Approximate values from a learned model:

ML-r²SCAN predicts that Ta3Fe5 [Cmmm] has a hyperbolic bandwidth of 0.000 eV.

ML-r2SCAN+rVV10 gives SrCaZnGa [R3m] a volume-specific absorption cross-section σ_abs/V of a small sphere in H₂O (700–1350 nm) of 6.51 μm²/μm³.

ML-r²SCAN predicts that Ba8Y7Mg16ZrPd8 [P42/m] has a ρ·λ of 31.2 ×10⁻¹⁶ Ω m².

ML-r²SCAN gives ZrTi2In9 [P4/mmm] a hyperbolic bandwidth of 0.000 eV.